Machine-learned estimates follow: all values approximate what the named method would give, and none is a calculation or measurement. Some random noise has been added.

Checked the ML-r²SCAN solute segregation energy (energy with the dopant at its preferred interface site less that with it in the semiconductor) for one N atom in place of a host Si atom at the Si (100) face beneath a layer of WSi2 (remark: an idealized interface) and got -1.1 eV.
Checked the ML-r²SCAN+rVV10 work of separation (relaxed, with the impurity staying on whichever surface gives the lower energy) for the Re (0001)-on-Hf-terminated SrHfO3 (010) interface carrying O at 0.13 monolayer coverage (remark: this method failed a lab check: a work of adhesion's change between two substrates) and got 1.3 J/m².
Modelling a vacancy of O next to interstitial Li in theta-Al2O3 (C2/m) with ML-HSE, one finds that the pair binding energy (neutral pair from neutral constituents, positive means attraction) is 1.4 eV.
Result for a film of Ru (0001) on Ti-terminated PbTiO3 (100) with C impurities at 2.3e14 cm⁻² at the interface (remark: not checked against measurements), ML-r²SCAN level, relaxed separation energy per unit area: 1.13 J/m².
The trap binding energy (last interstitial only, all species neutral, positive if trapped) for the Cl interstitial attached to a vacant site bordered by four Ga in substitutional positions in α-germanium, according to ML-HSE, is 5.1 eV.
Our ML-r²SCAN estimate of the dopant segregation energy (best interface site relative to the semiconductor interior, negative if the interface is preferred) for Be occupying one Si site at the Ru/Si (111) interface (remark: an idealized interface) is -2.0 eV.
Q: What is the ML-r²SCAN energy of segregation (dopant at the optimal interface site minus dopant in the semiconductor) for the Pb (fcc)/Si (111) interface with Ag at an interstitial site (remark: an idealized interface)? A: -2.3 eV.
For the dopant segregation energy for the ZrGe2/SiGe (100) interface with Se on a host lattice site (remark: an idealized interface), the ML-r²SCAN value is -1.2 eV.
With ML-HSE, the binding energy (energy released on pairing) for neutral defects for In on Ge's site next to interstitial Au in zinc-blende SiGe (F-43m, an ordered alloy) is 0.9 eV.
The table lists the ML-HSE pair binding energy (positive if bound) for neutral defects for Fe on Ge's site next to interstitial Cu in diamond-cubic Ge (Fd-3m) as 1.6 eV.
For C at a site normally held by Si sitting between the Mg film and the Si (100) surface (remark: an idealized interface), ML-r²SCAN gives the segregation energy (best interface site versus semiconductor bulk, negative values favour pile-up) as about -0.66 eV.
Result for a layer of La (001) on a substrate of La2O3 (0001) with B at an areal density of 7.5 nm^-2 sandwiched between them (remark: this method failed a lab check: a work of adhesion's change between two substrates), ML-r²SCAN+rVV10 level, relaxed work of separation: 1.3 J/m².
Here the binding energy of the complex for neutral pair from neutral constituents (positive if bound) for a nearest-neighbor P_C–Ge_Si pair in 4H-SiC is given by ML-HSE as 1.20 eV.
The pairwise binding energy for Li on the W sublattice immediately neighbouring P at a site normally held by Se in ML WSe2 (remark: all defects neutral), according to ML-HSE, is 0.8 eV.
Checked the ML-r²SCAN+rVV10 separation energy per unit area (after relaxation, impurity kept on the side that minimizes the energy) for the Co (0001)-on-rutile-structured TiO2 (100) interface carrying 2.5 atoms of F per square nanometre (remark: this method failed a lab check: a work of adhesion's change between two substrates) and got 1.09 J/m².
Based on ML-r²SCAN, the relaxed work of separation (impurity left on the energetically preferred surface) for Cu (111) on NiGe (111) with 6.1e14 B atoms per square centimetre between them (remark: not checked against measurements) is estimated at 1.8 J/m².
